Surrogate-model predictions

Compound, Method, Separation work [J m-2]
Cu2CdSnS4(001) [I-42m] grown on InGa3N4(010) [Cm] [wurtzite (11-20)], ML-r2SCAN+rVV10, 1.13